Estimates for ideal, clean interfaces

Within ML-r2SCAN+rVV10, Hf(0001) on ThOS(001) (remark: this method failed a lab check: work of separation) is found to have a work of separation of 2.28 J/m^2.
BiOF(001) on BaI2(100) was studied in ML-r2SCAN+rVV10, where its work of separation equals 0.33 J/m^2.
Within ML-r2SCAN+rVV10, ZrGe2(010) on Sb2Te3(0001) (remark: this method failed a lab check: work of separation) is found to have a work of separation of 1.21 J/m^2.
Fm-3m Co2FeAl(110) on P63/mmc Pr(0001) was studied in ML-r2SCAN+rVV10, where its work of separation equals 3.05 J/m^2.
Within ML-r2SCAN+rVV10, Li(100) on Ba3SiO5(001) (remark: this method failed a lab check: work of separation) is found to have a work of separation of 0.87 J/m^2.
Within ML-r2SCAN+rVV10, Cu(001) on NbSi2(11−21) (C40 structure) (remark: this method has passed no lab check, and failed one on pairs that react) is found to have a work of separation of 3.19 J/m^2.
Within ML-r2SCAN+rVV10, hexagonal Co(0001) on BaCu2Se2(001) (remark: this method failed a lab check: work of separation) is found to have a work of separation of 2.15 J/m^2.
Pm-3n Mo3Si(100) on Fm-3m NaCl(100) was studied in ML-r2SCAN+rVV10 (remark: this method failed a lab check: work of separation), where its work of separation equals 0.62 J/m^2.
P63/mmc Ta3AlC2(0001) on Fm-3m Al(100) was studied in ML-r2SCAN+rVV10, where its work of separation equals 4.1 J/m^2.
Ba2ZnAs2(110) on La2O2Se(01-11) was studied in ML-r2SCAN+rVV10, where its work of separation equals 0.54 J/m^2.
Within ML-r2SCAN+rVV10, HfN(110) (rock salt structure) with a RuAl(110) overlayer (remark: this method has passed no lab check, and failed one on pairs that react) is found to have a work of separation of 3.75 J/m^2.
P63/mcm Zr5Si3(10-10) on R-3m KHoS2(10-14) was studied in ML-r2SCAN+rVV10 (remark: this method failed a lab check: work of separation), where its work of separation equals 1.59 J/m^2.
Within ML-r2SCAN+rVV10, Fddd BaAu2P4(001) on Pnma YF3(010) is found to have a work of separation of 0.29 J/m^2.
Cmc21 Bi2SiO5(110) on R-3m Cs2O(10-14) was studied in ML-r2SCAN+rVV10, where its work of separation equals 0.78 J/m^2.
Within ML-r2SCAN+rVV10, Ir(100) on Cu(111) is found to have a work of separation of 4.55 J/m^2.
Al-ended Ti2AlC(0001) (211 MAX structure) with an Os(0001) overlayer was studied in ML-r2SCAN+rVV10 (remark: this method has passed no lab check, and failed one on pairs that react), where its work of separation equals 4.46 J/m^2.
Within ML-r2SCAN+rVV10, PtSi(111) (MnP structure) with a CuPd(110) overlayer (remark: this method has passed no lab check, and failed one on pairs that react) is found to have a work of separation of 3.18 J/m^2.
Pm-3m SrMg(110) on Fm-3m AcH2(110) was studied in ML-r2SCAN+rVV10, where its work of separation equals 1.2 J/m^2.
Within ML-r2SCAN+rVV10, SiC(11−20) (4H structure) with a Cu(111) overlayer (remark: this method failed its lab check) is found to have a work of separation of 2.67 J/m^2.
Within ML-r2SCAN+rVV10, MgSe2(100) on BaHI(001) is found to have a work of separation of 0.54 J/m^2.
Within ML-r2SCAN+rVV10, TbHg(110) on CoSn2(100) is found to have a work of separation of 1.92 J/m^2.
Within ML-r2SCAN+rVV10, Ti-ended Ti3SiC2(0001) (312 MAX structure) with a Pt3Sn(111) overlayer (remark: this method has passed no lab check, and failed one on pairs that react) is found to have a work of separation of 5.01 J/m^2.
Within ML-r2SCAN+rVV10, Hf5Ge3(10-10) on CoAl(110) is found to have a work of separation of 4.06 J/m^2.
Within ML-r2SCAN+rVV10, P63/mmc Ti2AlC(0001) on R-3m MgCN2(01-12) (remark: this method failed a lab check: work of separation) is found to have a work of separation of 1.76 J/m^2.